Q: What does ML-r2SCAN+rVV10 give for Na₂SrNb₂O₇ (I4/mmm, #139)?
A: The heat of formation is -2.90 eV atom⁻¹.

Task: estimate the ML-r2SCAN+U result for AlIn₄SeF₁₃ (P6₃, #173).
Answer: heat of formation -2.80 eV atom⁻¹

Q: What does ML-r2SCAN+rVV10 with HSE06 band edges give for LaPd₃(100) [Pm3̄m] on BAsO₄(100) [I4̄] (remark: this method failed a lab check)?
A: The n-type Schottky barrier height is 1.47 eV.

Q: What does ML-r2SCAN+rVV10 give for YPd₃(100) [Pm3̄m] grown on PtO₂(110) [Pnnm] (remark: this method failed a lab check)?
A: The work of interfacial separation is 3.52 J m⁻².

Task: estimate the ML-DFT (r2SCAN) result for Be3Ga2Ag8B10Pd12 (P3m1).
Answer: bulk modulus K 156 GPa

Task: estimate the ML-r2SCAN+rVV10 result for MgZnPdO₄ (P4₁22, #91).
Answer: shear modulus μ 67 GPa

Task: estimate the ML-r2SCAN+U result for Ca₂Ga₃CrO₈ (P4₂/nmc, #137).
Answer: effective hole mass 9.4 m0

Task: estimate the ML-r2SCAN+U result for CaMg₁₄TiO₁₆ (Pmmm, #47).
Answer: heat of formation -2.99 eV atom⁻¹

Task: estimate the ML-hybrid DFT (HSE06) result for InNb₃O₈ (Cm, #8).
Answer: heat of formation -2.49 eV atom⁻¹

Q: What does ML-r2SCAN+rVV10 with HSE06 band edges give for the ScN(100) [Fm3̄m]/AgYTe₂(001) [P4̄2₁m] interface, coincidence cell 2?
A: The valence band step from AgYTe₂ to ScN is -0.32 eV.

Task: estimate the ML-DFT (r2SCAN) result for GdSc14TiO24 (P1).
Answer: high-frequency dielectric constant ε∞ 4.53

Task: estimate the ML-r2SCAN, quasi-harmonic to first order result for SrMgCoGeAs₄ (P6/mmm, #191).
Answer: r²SCAN orientation-averaged coefficient of linear thermal expansion at 300 K 13.6 ppm/°C

Q: What does ML-DFT (r2SCAN) give for the (010) surface of TiGeO4 (Cmmm)?
A: The ionization energy is 7.77 eV.

Task: estimate the ML-HSE06 + SOC result for an InP/GaAsSb (Sb content 50%) heterostructure on InAs(001) (remark: this method failed a lab check).
Answer: valence band step from GaAs₀.₅Sb₀.₅ to InP -0.70 eV

Q: What does ML-DFT (r2SCAN) give for Cs₅H₄ (P3̄m1, #164)?
A: The bulk modulus K is 8.2 GPa.

Q: What does ML-DFT (r2SCAN) give for crystalline Mo₃Ru/a-HfO₂ (remark: a learned potential made the glass)?
A: The unrelaxed work of separation is 2.66 J m⁻².

Q: What does ML-DFT-PBEsol give for the (011̄1) surface of TiCr₂IrPt₄ (P3̄m1, #164)?
A: The WF is 4.68 eV.

Q: What does ML-r2SCAN+rVV10 with HSE06 band edges give for the Li₂Se(110) [Fm3̄m]/WS₂(0001) [P6₃/mmc] interface, coincidence cell 2?
A: The valence band step from WS₂ to Li₂Se is -0.22 eV.

Task: estimate the ML-r2SCAN+rVV10 result for a film of Ta(110) on ScN(001) (remark: this method failed a lab check).
Answer: work of separation (WoS) 2.22 J m⁻²

Q: What does ML-r2SCAN+rVV10 give for R-3m Bi3Se4(0001) on R-3c AlF3(01-12) (remark: this method failed a lab check)?
A: The work of interfacial separation is 0.19 J m⁻².

Task: estimate the ML-HSE06 + SOC result for an In₀.₁₈₇₅Al₀.₆₂₅Ga₀.₁₈₇₅N/AlN heterostructure on In₀.₁₂₅Ga₀.₈₇₅N(0001) (remark: this method failed a lab check).
Answer: valence band step from AlN to In₀.₁₈₇₅Al₀.₆₂₅Ga₀.₁₈₇₅N 0.16 eV

Q: What does ML-DFT (r2SCAN) give for a dilute solid solution of molybdenum in fcc rhodium metal?
A: The enthalpy of solution from the pure element is -1.04 eV.

Q: What does ML-r2SCAN+rVV10 give for the (100) surface of ordered Cs₀.₈₇₅Na₀.₁₂₅Pb (Pa3̄, #205)?
A: The ionization energy is 2.34 eV.

Q: What does ML-HSE06 + SOC give for a GaN/Mg₀.₃₇₅Cd₀.₂₅Zn₀.₃₇₅O heterostructure on AlN(0001) (remark: this method failed a lab check)?
A: The conduction band step from GaN to Mg₀.₃₇₅Cd₀.₂₅Zn₀.₃₇₅O is -0.55 eV.